Source of all values: a machine-learned model estimating the named method's output, not calculations or measurements. Some random noise has been added.

For a system consisting of one S atom in an interstitial position at the interface of Si(001) with an overlayer of Sb (remark: an idealized interface), the estimated r2SCAN interfacial segregation energy is -2.0 eV.
We report the estimated HSE06 binding energy Eb (isolated defects minus complex) for neutral defects for an Au_i-Nb_i pair in Si-I as 1.2 eV.
For the relaxed work of separation (impurity left on the energetically preferred surface) of Pd-ended PdCoO2(0001) (delafossite type) covered first with 1.0e15 Cr atoms per square centimetre and then with Pt3Sn(111) (remark: this method has passed no lab check, and failed one on pairs that react), estimated r2SCAN+rVV10 yields 4.4 J m⁻².
Next is Ti(0001) bonded to VSi-ended V3Si(001) (A15 type) with a sheet density of 3.7e14 H atoms per cm² in between (remark: this method has passed no lab check, and failed one on pairs that react), where estimated r2SCAN+rVV10 puts the interfacial work of separation (both surfaces relaxed, impurity retained by the one that binds it more strongly) at about 4.37 J m⁻².
If you need the pairing energy (positive if bound) for neutral defects for Ag on Ca's site next to interstitial Cr in CaF2 (Fm-3m), estimated HSE06 gives about 7.6 eV.
In the case of O at an interstitial site added to a vacancy with four Zn on neighbouring lattice sites in α-Ge, the incremental binding energy (separate cluster and interstitial minus the combined complex, all neutral) from estimated HSE06 is 3.06 eV.
